Machine-learning estimates, not calculations

Q: What does estimated r²SCAN give for Ta migration by the vacancy mechanism in SiC in P63mc (4H, on Si's site, paired with a vacancy of Si, charge -2)?
A: The migration barrier is 3.36 eV.

Q: What does estimated r²SCAN give for Na migration by the vacancy mechanism in GaP in F-43m (zinc-blende, on Ga's site, paired with a vacancy of Ga, charge -5)?
A: The migration barrier is 2.15 eV.